According to an ML model of a dielectric-dependent hybrid + SOC, the Ba₀.₅Pb₀.₅Hf₀.₂₅Sn₀.₇₅O₃/KTaₓNb₁₋ₓO₃ (x = 0.75) heterojunction, (001) orientation, at the in-plane lattice constant of AgNbO₃ (remark: this method failed a lab check) has a valence-band edge of Ba₀.₅Pb₀.₅Hf₀.₂₅Sn₀.₇₅O₃ above that of KTa₀.₇₅Nb₀.₂₅O₃ of 0.5 eV.

At the ML model of a dielectric-dependent hybrid + SOC level, the BaSnₓTi₁₋ₓO₃ (x = 0.5)/SrₓPb₁₋ₓSnO₃ (x = 0.5) heterojunction, (001) orientation, at the in-plane lattice constant of SrZr₀.₅Ti₀.₅O₃ (remark: this method failed a lab check) shows a valence-band edge of BaSn₀.₅Ti₀.₅O₃ above that of Sr₀.₅Pb₀.₅SnO₃ of -0.7 eV.

At the ML model of a dielectric-dependent hybrid + SOC level, the SrₓPb₁₋ₓTiO₃ (x = 0.5)/PbSnO₃ heterojunction, (001) orientation, at the in-plane lattice constant of KNbO₃ (remark: this method failed a lab check) shows a valence-band edge of Sr₀.₅Pb₀.₅TiO₃ above that of PbSnO₃ of 0.4 eV.

According to an ML model of a dielectric-dependent hybrid + SOC, the NaNbO₃/BaSnO₃ heterojunction, (001) orientation, at the in-plane lattice constant of PrScO₃ (remark: this method failed a lab check) has a valence-band edge of NaNbO₃ above that of BaSnO₃ of 0.7 eV.